Properties predicted by machine learning for real and hypothetical materials (not simulated directly):

Formula & Space group & Method & Energy difference between the first and second conduction bands [eV] \\
\hline
Bi$_4$Pd$_3$Zr$_3$ & I-43d & ML-r²SCAN+rVV10 & 0.00 \\